Machine-learning estimates, not calculations

Crystal; Method; Remark; Result
film of cubic Mo₃Si (110) on tetragonal RuIn₃ (101); ML-predicted r²SCAN+rVV10; this method failed a lab check: work of separation; work of separation (WoS) 3.76 J/m²
Pm-3m CoAl(100) on Fm-3m ZrO2(110); ML-predicted r²SCAN+rVV10; this method failed a lab check: work of separation; work of separation (WoS) 2.52 J/m²
film of cubic TiRu (111) on hexagonal Er (101̄1); ML-predicted r²SCAN+rVV10; -; work of separation (WoS) 4.03 J/m²
interface between Fe (110) and TiO2-terminated cubic perovskite-type BaTiO₃ (001); ML-predicted r²SCAN+rVV10; this method failed a lab check: a work of adhesion's change between two substrates; interfacial cleavage energy 2.1 J/m²
Fm-3m PtSn2(110) on F-43m ScPtSb(100); ML-predicted r²SCAN+rVV10; this method failed a lab check: work of separation; work of separation (WoS) 1.49 J/m²
film of orthorhombic Cu₂HgSiS₄ (010) on cubic SrO (100); ML-predicted r²SCAN+rVV10; -; work of separation (WoS) 0.44 J/m²
film of cubic AgBr (110) on rhombohedral NaInSe₂ (101̄4); ML-predicted r²SCAN+rVV10; -; work of separation (WoS) 0.6 J/m²
film of rhombohedral YI₃ (0001) on cubic BaO (100); ML-predicted r²SCAN+rVV10; -; work of separation (WoS) 0.21 J/m²
film of hexagonal Nb₃Se₄ (101̄0) on cubic KMgF₃ (110); ML-predicted r²SCAN+rVV10; this method failed a lab check: work of separation; work of separation (WoS) 0.71 J/m²
Fm-3m TaC(100) on P4/mbm YB4(001); ML-predicted r²SCAN+rVV10; -; work of separation (WoS) 2.29 J/m²
Cmcm Hf3AlN(010) on P41212 SiO2(101); ML-predicted r²SCAN+rVV10; this method failed a lab check: work of separation; work of separation (WoS) 2.8 J/m²
interface between Ru (0001) and fluorite-type CeO₂ (110); ML-predicted r²SCAN+rVV10; this method failed a lab check: a work of adhesion's change between two substrates; interfacial cleavage energy 1.86 J/m²
P-3m1 SnSe2(0001) on Fmmm Rb2P3(111); ML-predicted r²SCAN+rVV10; -; work of separation (WoS) 0.57 J/m²
film of monoclinic MoO₂ (101̄) on orthorhombic NdBO₃ (011); ML-predicted r²SCAN+rVV10; this method failed a lab check: work of separation; work of separation (WoS) 1.05 J/m²
film of orthorhombic Co₂Si (001) on hexagonal WB₂ (101̄2); ML-predicted r²SCAN+rVV10; -; work of separation (WoS) 3.85 J/m²
film of orthorhombic ZrSi₂ (021) on tetragonal MoO₂ (100); ML-predicted r²SCAN+rVV10; -; work of separation (WoS) 1.78 J/m²
Cmcm ScSi(001) on I4/mcm W5Si3(100); ML-predicted r²SCAN+rVV10; -; work of separation (WoS) 2.2 J/m²
Pm-3m TmIn3(111) on R-3 ZnPtF6(01-12); ML-predicted r²SCAN+rVV10; this method failed a lab check: work of separation; work of separation (WoS) 2.22 J/m²
film of cubic BaS (100) on cubic ZnSe₂ (100); ML-predicted r²SCAN+rVV10; -; work of separation (WoS) 0.46 J/m²
Fm-3m HfO2(111) on Fm-3m MgS(100); ML-predicted r²SCAN+rVV10; -; work of separation (WoS) 0.56 J/m²
Pnma CoB(110) on I4/mmm Gd2BiO2(103); ML-predicted r²SCAN+rVV10; -; work of separation (WoS) 2.09 J/m²
Fm-3m Rb2PtCl6(110) on F-43m VFeSb(110); ML-predicted r²SCAN+rVV10; -; work of separation (WoS) 1.51 J/m²
film of tetragonal W₂B (001) on TiO₂ (100) (P4₂/mnm); ML-predicted r²SCAN+rVV10; this method failed a lab check: work of separation; work of separation (WoS) 2.35 J/m²
film of tetragonal Zr₂Ni (211) on rhombohedral MoB₂ (101̄1); ML-predicted r²SCAN+rVV10; -; work of separation (WoS) 5.53 J/m²